Estimates, from a fitted model

For each compound: ML-estimated energy of formation [eV/atom]; ML-estimated T_m [K]; ML-estimated Young's modulus [GPa]; ML-estimated Debye temperature Θ_D [kelvins]
ordered Mg<sub>0.5</sub>Zn<sub>0.5</sub> -0.12, 830, 77, 350
H14 Mg1 O11 W1 -1.34, 531, 34.5, 360
Mn2Nb5 -0.05, 1903, 173, 360
HfAu1.84Al0.16 -0.58, 1781, 136, 210
B3 Ce2 Ga1 -0.66, 2020, 193, 420
VCl5 (Pbcm) -1.08, 322, 15.0, 170
Y2O -2.15, 2116, 134, 370
Cs3 F7 Zr1 -3.55, 1040, 29.8, 190